# Neural-network predictions for materials that may not exist

We ran ML-DFT-r2SCAN on Bi2MgPt (space group P4/mmm) and found that its minimum Drude plasma frequency over polarization directions is 5.31 eV.
We ran ML-DFT-r2SCAN on CoSn2Zn (space group I4/mmm) and found that its minimum Drude plasma frequency over polarization directions is 3.45 eV.
When Sn6As2Te3Se (space group C2/m) is calculated with ML-r²SCAN+rVV10, the minimum Drude plasma frequency over polarization directions is 4.11 eV.
We ran ML-DFT-r2SCAN on HfTaP5Pt2Se3 (space group P2_1) and found that its minimum Drude plasma frequency over polarization directions is 0.95 eV.
We ran ML-DFT-r2SCAN on Rh12Sn2Ga21HfLa9 (space group C2/m) and found that its minimum Drude plasma frequency over polarization directions is 1.59 eV.
We ran ML-DFT-r2SCAN on Ga2PtMgGe (space group Imm2) and found that its minimum Drude plasma frequency over polarization directions is 5.02 eV.
We ran ML-DFT-r2SCAN on Pt7Ni2Sr3 (space group Cmmm) and found that its minimum Drude plasma frequency over polarization directions is 2.37 eV.
We ran ML-DFT-r2SCAN on In2Al (space group P6_222) and found that its minimum Drude plasma frequency over polarization directions is 8.16 eV.
We ran ML-DFT-r2SCAN on In5Y4Ba (space group P4/mmm) and found that its minimum Drude plasma frequency over polarization directions is 1.91 eV.
When Sn3Ag2Zr2 (space group C2/m) is calculated with ML-DFT-r2SCAN, the minimum Drude plasma frequency over polarization directions is 2.75 eV.
We ran ML-DFT-r2SCAN on W4Pd4Zr3 (space group Immm) and found that its minimum Drude plasma frequency over polarization directions is 2.76 eV.
We ran ML-DFT-r2SCAN on Ge2AgPd5 (space group Pbam) and found that its minimum Drude plasma frequency over polarization directions is 3.31 eV.
When MgSiSn (space group P-1) is calculated with ML-DFT-r2SCAN, the minimum Drude plasma frequency over polarization directions is 2.98 eV.
We ran ML-DFT-r2SCAN on W2Zn5ScY2 (space group P4/mmm) and found that its minimum Drude plasma frequency over polarization directions is 2.61 eV.
When Ni2Pd5Te (space group Pmmm) is calculated with ML-DFT-r2SCAN, the minimum Drude plasma frequency over polarization directions is 2.75 eV.
We ran ML-DFT-r2SCAN on Ga4Al3TiY2 (space group P-4m2) and found that its minimum Drude plasma frequency over polarization directions is 2.34 eV.